crystal; space group; system; functional; remark; result
Sc-Mg-Al compound Sc₂Mg₅Al; Amm2; (101) face; ML-r²SCAN; -; surface energy 1.02 J/m2
non-crystalline La₀.₅Ti₀.₃₅Al₀.₁₅Ox; -; -; ML-r2SCAN with HSE06's shift; "a learned potential made the glass; this method failed a lab check"; estimated Eg (Tauc) 4.66 eV